# ML estimates (not calculations)

## Te2SO7 (Pmn2_1, No. 31), vanadium on the Te site
ML-HSE06 results
remark: further charges may be stable
charge-state transition level (-1/0) referenced to the VBM: 2.04 eV

## calcium telluride (CaTe) (F-43m, No. 216), temperature: 300
ML-r2SCAN results
isotopically pure average lattice thermal conductivity at room temperature (r2SCAN, BTE): 3.5 W m-1 K-1

## BiInSn6Te8 (Fm-3m)
ML-r²SCAN+rVV10 results
bulk modulus: 45.3 GPa

## MgRh/Si (110) Schottky junction, with interfacial Zn
ML-r²SCAN with HSE06 band edges results
remark: this method failed a lab check
electron injection barrier: 0.60 eV

## BaCr6Ga6O19 (P2/c, No. 13), V_O migration, ion charge: -2, path: the easiest
ML-r²SCAN on a learned potential's paths results
migration barrier: 1.00 eV

## La3Ge5 (Fdd2, No. 43), Ge_La–La_Ge double antisite, charge: 0
ML-r2SCAN results
formation energy of a close antisite pair: 3.22 eV

## BaTi4Bi (P6_3/mmc, No. 194)
ML-r2SCAN results
bulk modulus: 55 GPa

## HfIr2 (Fd-3m), (110) surface
ML-r2SCAN results
E_vac − EF: 4.45 eV